Surrogate-model predictions

- alpha-quartz SiO2 in P3221, vacancy left by a missing Si atom immediately neighbouring Sn occupying one Si site: surrogate HSE06 complex binding energy for total charge -2 1.91 eV
- C in Fd-3m, Al on C's site next to interstitial vanadium (V, which isn't a vacancy): estimated HSE06 E_b for neutral defects (isolated defects minus complex) 4.9 eV
- 4H-SiC, nearest-neighbour pair of a single Be interstitial and a single Mg atom replacing Si: ML-HSE06 binding energy (positive if they attract) (Mg_Si(-1) + Be_i(+2) → Mg_Si–Be_i(+1)) 2.32 eV
- anatase TiO2, vacancy left by a missing O atom and C on the Ti sublattice on neighbouring sites: surrogate HSE06 binding energy (positive if they attract) (C_Ti(+1) + v_O(+2) → C_Ti–v_O(+3)) 0.68 eV
- hexagonal La2O3 in P-3m1, complex of one Cl atom in place of a host O atom and a single H interstitial at nearest-neighbour separation: ML-predicted HSE06 charge-neutral pair binding energy 3.57 eV
- monoclinic HfO2, one F atom in an interstitial position adjacent to one Fe atom in an interstitial position: surrogate HSE06 energy gain upon F_i(-1) + Fe_i(-2) → F_i–Fe_i(-3) 0.09 eV
- wurtzite AlN, beryllium in place of one aluminum atom next to interstitial iron: estimated HSE06 binding energy (positive if they attract) (Be_Al(-1) + Fe_i(+2) → Be_Al–Fe_i(+1)) 2.22 eV
- monoclinic ZrO2 in P21/c, single Te atom replacing O with a single C atom replacing O as its nearest neighbour: estimated HSE06 fixed-charge binding energy for C_O(+6) + Te_O(0) → C_O–Te_O(+6) 1.55 eV
- θ-Al2O3, Ca on Al's site next to Y on Al's site: ML-estimated HSE06 pair binding energy for a Fermi level at mid-gap 0.03 eV
- β-Ga2O3, complex of a single Nb atom replacing Ga and Ni occupying one Ga site at nearest-neighbour separation: ML-HSE06 pair binding energy at total charge 0 0.52 eV
- beta-Si3N4, H_i defect directly beside Na at a site normally held by Si: ML-HSE06 binding energy (attraction positive) for Na_Si(-1) + H_i(+1) → Na_Si–H_i(0) 2.01 eV
- Hf0.5Zr0.5O2 in hafnia's polar orthorhombic form, with Hf and Zr in alternate (001) planes, single Cu interstitial with a single Sc atom replacing Hf as its nearest neighbour: ML-HSE06 binding energy (positive if they attract) (Fermi level at the conduction band's bottom) 0.13 eV
- zinc-blende GaAs, one Y atom in place of a host Ga atom and one Te atom in place of a host As atom on neighbouring sites: ML-estimated HSE06 binding energy at E_F = mid-gap 0.05 eV
- α-quartz GeO2 in P3121, O vacancy next to an extra, interstitial Be atom: ML-HSE06 charge-conserving binding energy for v_O(+2) + Be_i(+2) → v_O–Be_i(+4) -1.72 eV
- bulk hexagonal BN, complex of La replacing a B atom and Sb in place of one B atom: estimated HSE06 complex binding energy with E_F at mid-gap 0.7 eV
- zircon, ZrSiO4, Al_Si-C_i pair: ML-predicted HSE06 binding energy (attraction positive) for Al_Si(-1) + C_i(-1) → Al_Si–C_i(-2) -0.16 eV